Approximate values from a learned model (not simulated directly)

With ML-r²SCAN+rVV10, we obtain for Tl4Al2SbTe2Br3 in P-4m2 a mean atomic volume of 33.0 Å3/atom. Calculations on FeMnCrSnO6 in No. 7 with ML-r²SCAN+U and HSE06 yield a hydrostatic d coefficient magnitude of 1.82 pC/N. Calculations on Ti2Pd2AlSb in No. 122 with ML-r2SCAN yield a hole polaron effective mass of 2.02 mₑ. With ML-r2SCAN, we obtain for CaLaMo4 in No. 63 a lowest of the three principal unscreened plasma energies of 2.47 eV. With ML-r²SCAN+rVV10 shifted to the HSE06 gap, we obtain for AgAlTeS in No. 24 a predicted absorption threshold measured from the band-gap energy of 0.271 eV. Calculations on Sc3RuMg3Ge2 in No. 189 with ML-r2SCAN yield a reflectance (λ = 550 nm) of 47.6 %. With ML-r2SCAN, we obtain for Y3HfTi10SnN11 in No. 187 a bulk resistivity times mean free path along the axis where the product is largest of 39.8 ×10⁻¹⁶ Ω m². Calculations on CaZn3O4 in No. 8 with ML-r2SCAN yield a Fröhlich polaron constant α of conduction electrons of 1.01. Calculations on Mg2Re3 in No. 164 with ML-r2SCAN yield a reflectance (λ = 550 nm) of 54.4 %. Calculations on amorphous Fe–Ta–Ge (64 at.% Fe, 11 at.% Ta and 25 at.% Ge) with ML-r2SCAN (remark: a learned potential made the glass) yield an average bond distance of 2.643 Å. With ML-r²SCAN+rVV10 shifted to the HSE06 gap, we obtain for C13H19NO4Al in P21 a direct absorption coefficient at 589 nm of 0.0 per μm. Calculations on C2/c Cu6Sn5(001) on Fm-3m ScS(100), fit 2 with ML-r²SCAN+rVV10 yield a contact potential difference of 1.69 eV. With ML-r2SCAN, we obtain for BaTlH5 in Pna21 a predicted direct band gap of 2.53 eV. Calculations on NaAgHf2Se5 in No. 63 with ML-r²SCAN shifted to the HSE06 gap yield an optical anisotropy Δn in the long-wavelength limit of 0.270. Calculations on Ag5(ScF4)F4 in No. 82 with ML-r2SCAN yield an in-plane electron effective mass m*_ab of 0.56 mₑ. With ML-r²SCAN shifted to the HSE06 gap, we obtain for GaSBr7 in No. 7 a refractive index n (λ → ∞) of 2.08.